junction between In0.9375Ga0.0625As0.9375Sb0.0625 and MgSe, (001) orientation, at the in-plane lattice constant of GaSb
functional: ML-HSE06 with spin–orbit coupling
remark: this method failed a lab check
conduction-band offset (MgSe minus In0.9375Ga0.0625As0.9375Sb0.0625): 1.3 eV

AuVRh2 in P4/mmm
functional: ML-DFT-r2SCAN
ΔEf: -0.3 eV atom⁻¹

CdP2(100) (Pna21) covered by Nd2O2Te(103) (I4/mmm)
functional: ML-r²SCAN+rVV10
remark: this method failed a lab check
W_sep: 0.7 J m-2

Zr2TiV5Fe6 in No. 99
functional: ML-DFT-r2SCAN
intrinsic resistivity at 300 K: 27 micro-ohm cm

La51H49 glass (density 1.927 g/cm³)
functional: ML-DFT-r2SCAN
remark: a learned potential made the glass
dielectric constant κ (static): 16

Sr3Ge6O9N4 in No. 143
functional: ML-DFT-r2SCAN
low-frequency dielectric constant: 13

CuCaPtO4 in No. 16
functional: ML-DFT-r2SCAN
average electron effective mass: 5 m0

ZnCO3 in R-3c
functional: ML-r²SCAN, without spin-orbit coupling, over all directions
average electron effective mass: 0.7 m0

Sc4N2AsS in No. 187
functional: ML-DFT-r2SCAN
modulus of elasticity in shear: 96 GPa

P0.8Sc0.2O1.67N0.42/GaN heterojunction
functional: ML-r²SCAN with hybrid band edges
remark: a learned potential made the glass; this method failed a lab check
electron tunneling barrier: 3.9 eV

bilayer CdTe2
functional: ML-r²SCAN+rVV10
remark: this method failed a lab check
work of separation W_sep: 0.37 J m-2

K4BeSb2 in R-3m, (0001) surface, from the bulk band edges
functional: ML-DFT-HSE06
ionization energy: 2.9 eV